- Y5MgTe4 [I4/m, no. 87]: ML-r²SCAN+rVV10 reflectance (λ = 650 nm) 42.0 %
- CaTc4As3 [P4/mmm, no. 123]: ML-r2SCAN reflectance (λ = 650 nm) 48.2 %
- Ba3Ge3BiP [P63/mmc, no. 194]: ML-r²SCAN+rVV10 reflectance (λ = 650 nm) 38.8 %
- Nb3Zn3N [Fd-3m, no. 227]: ML-r2SCAN reflectance (λ = 650 nm) 52.6 %
- Mg2Rh3Sn2 [R3m, no. 160]: ML-r2SCAN reflectance (λ = 650 nm) 59.1 %
- CeTa5CuAg5 [Cmmm, no. 65]: ML-r2SCAN reflectance (λ = 650 nm) 61.8 %
- Mn2VCoIrRh4 [I4/m, no. 87]: ML-r2SCAN reflectance (λ = 650 nm) 68.2 %
- Ti21Mn3B7N15 [Cm, no. 8]: ML-r2SCAN reflectance (λ = 650 nm) 52.9 %
- Cu8Te10Ir6Pd [C2/m, no. 12]: ML-r²SCAN+rVV10 reflectance (λ = 650 nm) 46.4 %
- Zr4BSb [P2/m, no. 10]: ML-r2SCAN reflectance (λ = 650 nm) 51.5 %
- La4TlGa3Ag4Bi [R-3m, no. 166]: ML-r2SCAN reflectance (λ = 650 nm) 55.9 %
- CaCuPd4Si4 [P4/mmm, no. 123]: ML-r2SCAN reflectance (λ = 650 nm) 69.4 %
- Y2MgSe [Cmcm]: ML-r2SCAN reflectance (λ = 650 nm) 52.9 %
- CaLa4InGa2Te2 [R3, no. 146]: ML-r2SCAN reflectance (λ = 650 nm) 42.5 %
- LiNdSn2 [Cmcm, no. 63]: ML-r2SCAN reflectance (λ = 650 nm) 53.8 %
- Ca2La4PtAu5 [Cmmm, no. 65]: ML-r2SCAN reflectance (λ = 650 nm) 63.6 %